Pt3Tl on amorphous ZrO2 by ML-r2SCAN (remark: a learned potential made the glass) => unrelaxed work of separation 0.80 J/m²
crystalline W3Ir on amorphous ZrO2 with 2 O/nm² between them by ML-r2SCAN (remark: a learned potential made the glass) => unrelaxed work of separation 3.37 J/m²
crystalline Nb₃TiN₄/a-HfO₂ gate stack by ML-r2SCAN (remark: a learned potential made the glass) => unrelaxed work of separation 1.95 J/m²
crystalline HfZrN₂/a-ZrO₂ gate stack by ML-r2SCAN (remark: a learned potential made the glass) => unrelaxed work of separation 2.41 J/m²
Pt₃Au/a-HfSiO₄ gate stack by ML-r2SCAN (remark: a learned potential made the glass) => unrelaxed work of separation 0.58 J/m²
crystalline OsTa on amorphous Al2O3 with 2 O/nm² between them by ML-r2SCAN (remark: a learned potential made the glass) => unrelaxed work of separation 2.91 J/m²
HfCd/a-ZrO₂ gate stack by ML-r2SCAN (remark: a learned potential made the glass) => unrelaxed work of separation 2.24 J/m²
PbMo/a-HfO₂ gate stack by ML-r2SCAN (remark: a learned potential made the glass) => unrelaxed work of separation 0.32 J/m²
Pb3Zn on amorphous ZrO2 by ML-r2SCAN (remark: a learned potential made the glass) => unrelaxed work of separation 0.29 J/m²
Pt₃Ba/a-Al₂O₃ gate stack, with 7 interfacial O atoms per nm² by ML-r2SCAN (remark: a learned potential made the glass) => unrelaxed work of separation 2.07 J/m²
Os₃W/a-SiO₂ gate stack by ML-r2SCAN (remark: a learned potential made the glass) => unrelaxed work of separation 1.08 J/m²
crystalline WAlC₂/a-HfSiO₄ gate stack by ML-r2SCAN (remark: a learned potential made the glass) => unrelaxed work of separation 1.29 J/m²
Nb3Pb on amorphous HfO2 by ML-r2SCAN (remark: a learned potential made the glass) => unrelaxed work of separation 1.03 J/m²
CaCd/a-HfO₂ gate stack, with 4.5 interfacial O atoms per nm² by ML-r2SCAN (remark: a learned potential made the glass) => unrelaxed work of separation 3.18 J/m²
crystalline W₃Lu/a-HfSiO₄ gate stack by ML-r2SCAN (remark: a learned potential made the glass) => unrelaxed work of separation 2.80 J/m²
Mo₃La/a-HfO₂ gate stack, with 4.5 interfacial O atoms per nm² by ML-r2SCAN (remark: a learned potential made the glass) => unrelaxed work of separation 3.13 J/m²
largely disordered HfPb/a-ZrO₂ gate stack, with 7 interfacial O atoms per nm² by ML-r2SCAN (remark: a learned potential made the glass) => unrelaxed work of separation 3.90 J/m²
WNi/a-HfO₂ gate stack by ML-r2SCAN (remark: a learned potential made the glass) => unrelaxed work of separation 2.41 J/m²
largely disordered SrTa/a-ZrO₂ gate stack by ML-r2SCAN (remark: a learned potential made the glass) => unrelaxed work of separation 3.72 J/m²
TcSi on amorphous HfO2 by ML-r2SCAN (remark: a learned potential made the glass) => unrelaxed work of separation 1.53 J/m²
Hf₃Pb/a-HfSiO₄ gate stack by ML-r2SCAN (remark: a learned potential made the glass) => unrelaxed work of separation 1.35 J/m²
crystalline TaZr/a-HfSiO₄ gate stack, with 4.5 interfacial O atoms per nm² by ML-r2SCAN (remark: a learned potential made the glass) => unrelaxed work of separation 2.08 J/m²
Hf₃Co/a-HfO₂ gate stack, with 2 interfacial O atoms per nm² by ML-r2SCAN (remark: a learned potential made the glass) => unrelaxed work of separation 3.85 J/m²
Bi3Fe on amorphous Al2O3 by ML-r2SCAN (remark: a learned potential made the glass) => unrelaxed work of separation 0.17 J/m²
La3Mg on amorphous SiO2 by ML-r2SCAN (remark: a learned potential made the glass) => unrelaxed work of separation 2.69 J/m²
IrHf on amorphous Al2O3 with 7 O/nm² between them by ML-r2SCAN (remark: a learned potential made the glass) => unrelaxed work of separation 3.21 J/m²
largely disordered MgIr/a-HfO₂ gate stack, with 2 interfacial O atoms per nm² by ML-r2SCAN (remark: a learned potential made the glass) => unrelaxed work of separation 3.98 J/m²
Y₃Co/a-ZrO₂ gate stack by ML-r2SCAN (remark: a learned potential made the glass) => unrelaxed work of separation 4.26 J/m²
RuY on amorphous ZrO2 by ML-r2SCAN (remark: a learned potential made the glass) => unrelaxed work of separation 3.72 J/m²
crystalline VZr/a-HfSiO₄ gate stack by ML-r2SCAN (remark: a learned potential made the glass) => unrelaxed work of separation 3.02 J/m²
Hf₃Be/a-HfO₂ gate stack by ML-r2SCAN (remark: a learned potential made the glass) => unrelaxed work of separation 3.87 J/m²
Zr₃Sn/a-Al₂O₃ gate stack by ML-r2SCAN (remark: a learned potential made the glass) => unrelaxed work of separation 1.87 J/m²